Estimates only: a machine-learned model predicted what each named method would give, and no value below is a calculation or measurement. Some random noise has been added.

The surrogate r2SCAN+rVV10 prediction for the relaxed interfacial work of separation of W (110) on WSi₂ (101) (molybdenum disilicide type) with 6.2 atoms of S per square nanometre between them (remark: this method has passed no lab check, and failed one on pairs that react) is about 1.3 J m-2.
Method: surrogate DFT-HSE06; property: association energy for neutral pair from neutral constituents (energy cost of separating the pair); structure: As on Si's site next to Re on Ge's site in zinc-blende SiGe (F-43m, an ordered alloy); value: 1.6 eV.
Within surrogate r2SCAN+rVV10, the relaxed separation energy per unit area for Ni (001) in contact with TiO2-terminated SrTiO₃ (001) (cubic perovskite type) across an interface containing 2.6e14 H atoms per square centimetre (remark: this method failed a lab check: a work of adhesion's change between two substrates) comes to 1.6 J m-2.
Surrogate DFT-HSE06 predicts the pairing energy (neutral defects, > 0 is attractive) for a defect pair of a S substitutional on P and a F substitutional on P in ZB indium phosphide to be about 0.61 eV.
When Mg on Ge's site next to interstitial vanadium in zinc-blende SiGe (F-43m, an ordered alloy) is treated with surrogate DFT-HSE06, the E_bind for neutral defects (> 0 is attractive) is 2.3 eV.
Turning to the Ti (0001)/VSi-terminated V₃Si (001) (A15 type) stack with Cl at a dose of 3.7e14 cm^-2 between the layers (remark: this method has passed no lab check, and failed one on pairs that react), the surrogate r2SCAN+rVV10 work of separation amounts to 2.6 J m-2.
Method: surrogate DFT-r2SCAN; property: work of adhesion (energy per area to part the interface into relaxed surfaces, leaving the impurity where the energy is lower); structure: B-terminated ZrB₂ (0001) (aluminium diboride type) covered first with Zr at 8.1 atoms per nm² and then with NiAl (110) (remark: not checked against measurements); value: 3.0 J m-2.
